The following values are all machine-learning estimates of the named functional's results, rather than calculations or measurements. Some random noise has been added.

Turning to interstitial S at the plane of contact between Ca<sub>5</sub>Ge<sub>3</sub> and Ge (001) (remark: an idealized interface), the ML-DFT-r2SCAN segregation energy amounts to -3.97 eV.
ML-DFT-HSE06 E$_{bind}$ (> 0 is attractive) for neutral defects for the B-Ta pair (B$_{\mathrm{i}}$–Ta$_{\mathrm{i}}$) in elemental silicon-I: 1.9 eV.
This section concerns substitutional Te on the Ge site at the interface of Nb<sub>3</sub>Ge (A15) on Ge (110) (remark: an idealized interface), whose segregation energy (dopant energy at the best interface site minus that inside the semiconductor) in ML-DFT-r2SCAN is -3.2 eV.
In ML-DFT-r2SCAN, the relaxed work of adhesion associated with a layer of Tl (0001) on a substrate of O-terminated PtCoO<sub>2</sub> (0001) (delafossite structure) with an amount of O equivalent to 0.44 ML sandwiched between them (remark: not checked against measurements) is about 1.41 J m-2.
The ML-DFT-r2SCAN relaxed work of separation (cost per unit area of detaching the film, with the impurity on the more favourable face) for Nb (110) on HfSi (210) (FeB structure) with H at an areal density of 6.6 nm^-2 where the two meet (remark: not checked against measurements) is about 2.94 J m-2.
System: the W (110)/HfN (110) (rock salt structure) interface with a sheet density of 1.3e15 S atoms per cm² (remark: this method has passed no lab check, and failed one on pairs that react); functional: ML-r2SCAN+rVV10; relaxed separation energy per unit area: 2.5 J m-2.
Density functional theory with ML-DFT-HSE06 puts the complex binding energy (neutral pair from neutral constituents, positive = bound) for the complex formed by B substituting for Ti and N substituting for O in rutile (TiO₂) at about 0.2 eV.
Q: What is the ML-DFT-r2SCAN best-site segregation energy (interface minus semiconductor interior) for interstitial F sitting between the HfTiO<sub>4</sub> film and the Si (001) surface (remark: an idealized interface; a learned potential made the glass)? A: -0.77 eV.
ML-DFT-r2SCAN | a substitutional Sb atom at an interface site in the Mo<sub>3</sub>Si/Si (110) stack (remark: an idealized interface) | interface segregation energy (lowest-energy interface site minus semiconductor bulk site) | about -1.1 eV
